Surrogate-model predictions

Q: What does ML-estimated r2SCAN+rVV10 give for a RhTe(10-10)/Nb3Si2(110) stack?
A: The work of separation W_sep is 2.9 J/m2.

Task: estimate the ML-estimated r2SCAN+rVV10 result for a LaPd3(110)/Nb3Pt(110) stack.
Answer: work of separation W_sep 4.12 J/m2